Properties predicted by machine learning for materials that may not exist (not calculations)

| Compound | Symmetry | Method | Remark | Result |
|---|---|---|---|---|
| Au5Zn5Al2 | R-3m | ML-r²SCAN | - | R at λ = 650 nm 72.9 % |
| L21 Co2FeAl(100)/rhombohedral LaAlO3(01-12) contact | - | ML-r2SCAN+rVV10 with HSE06 band edges | this method failed a lab check | hole Schottky barrier 2.98 eV |
| Ba2La4Fe2SiPb4S15 | I4/mcm | ML-r²SCAN | - | E(VB) − E(VB−1) in the spin channel of the valence-band maximum 0.004 eV |
| film of trigonal ZrS2(0001) on cubic InP(100), coincidence cell 4 | - | ML-r2SCAN+rVV10 with HSE06 band edges | - | conduction band offset of ZrS2 with respect to InP -0.74 eV |